Surrogate-model predictions for known or invented materials (not first-principles results)

[ML-HSE] rubidium lanthanum indium oxide (Rb₂LaInO₄) (space group No. 164): predicted electronic band gap = 3.61 eV
[ML-HSE] CrOP₂Sr (space group No. 1): predicted electronic band gap = 0.24 eV
[ML-HSE] rubidium sodium gallium arsenide (Rb₃Na₉Ga₄As₈) (space group No. 14): predicted electronic band gap = 1.36 eV
[ML-HSE] copper tin tungsten selenide (Cu₆SnWSe₈) (space group No. 2): predicted electronic band gap = 0.88 eV